Predictions of a model fitted to DFT for possibly hypothetical materials (not calculations).

an ML model of the study of adsorption in HSE06+D4 (starting from r2SCAN's structures) predicts that the (100) surface of Sc3Te4 (space group I-43m) has a ΔE_ads(H2O) at the HSE06-D4 level of -1.0 eV.
ML-r2SCAN+rVV10 with HSE06 band edges gives I-42d CaGeN2(001) on R-3m Bi2Te3(0001) a hole barrier from the film into the substrate of -0.5 eV.